Estimated by a model fitted to DFT

P63/mmc Cr2AlC(0001) on Im-3m Li(100) was studied in surrogate r2SCAN+rVV10, where its separation work equals 2.2 J m⁻².
a V₅Si₃(100) (I4/mcm)/NbIr(100) (P4/mmm) stack was studied in surrogate r2SCAN+rVV10, where its separation work equals 5.4 J m⁻².
a TiB₂(101̄1) (P6/mmm)/PbF₂(111) (Fm3̄m) stack was studied in surrogate r2SCAN+rVV10 (remark: this method failed a lab check: work of separation), where its separation work equals 1 J m⁻².
Within surrogate r2SCAN+rVV10, a ZrSi₂(010) (Cmcm)/K₂PtCl₄(201) (P4/mmm) stack (remark: this method failed a lab check: work of separation) is found to have a separation work of 1.7 J m⁻².
Within surrogate r2SCAN+rVV10, a Rb₂HgO₂(001) (I4/mmm)/TiO₂(112) (I4₁/amd) stack is found to have a separation work of 0.3 J m⁻².
a NiSi(111) (Pnma)/Ga₄GeO₈(001) (C2/m) stack was studied in surrogate r2SCAN+rVV10 (remark: this method failed a lab check: work of separation), where its separation work equals 2.2 J m⁻².
a NiAl(110)/BaO-terminated BaTiO₃(001) stack was studied in surrogate r2SCAN+rVV10 (remark: this method failed a lab check: a work of adhesion's change between two substrates), where its ideal work of separation (W_sep) equals 0.7 J m⁻².
a SrNb₂O₆(101) (P2₁/c)/CuInSe₂(101) (I4̄2d) stack was studied in surrogate r2SCAN+rVV10, where its separation work equals 0.7 J m⁻².
a PdTe(101̄1) (P6₃/mmc)/NbAs(101) (I4₁md) stack was studied in surrogate r2SCAN+rVV10, where its separation work equals 1.9 J m⁻².
Within surrogate r2SCAN+rVV10, a Ti₅Si₄(001) (P4₁2₁2)/W₅Si₃(100) (I4/mcm) stack is found to have a separation work of 3.6 J m⁻².
Within surrogate r2SCAN+rVV10, P4/nmm ZrSiS(001) on Fd-3m C(110) (remark: this method failed a lab check: work of separation) is found to have a separation work of 1.5 J m⁻².
Pmmn Ag3Sn(001) on Cmcm InBr(010) was studied in surrogate r2SCAN+rVV10 (remark: this method failed a lab check: work of separation), where its separation work equals 0.5 J m⁻².
Within surrogate r2SCAN+rVV10, I41md TaP(001) on P-4m2 InGaP2(100) [zincblende (110)] (remark: this method failed a lab check: work of separation) is found to have a separation work of 3.2 J m⁻².
Within surrogate r2SCAN+rVV10, a CrB(111) (Cmcm)/Li₂ZrF₆(202̄1) (P3̄1m) stack (remark: this method failed a lab check: work of separation) is found to have a separation work of 0.2 J m⁻².
Pm-3m LaB6(111) on P-3m1 MgBe2N2(0001) was studied in surrogate r2SCAN+rVV10 (remark: this method failed a lab check: work of separation), where its separation work equals 1.2 J m⁻².
a CoGe(100) (C2/m)/FeAl₆(001) (Cmcm) stack was studied in surrogate r2SCAN+rVV10, where its separation work equals 3 J m⁻².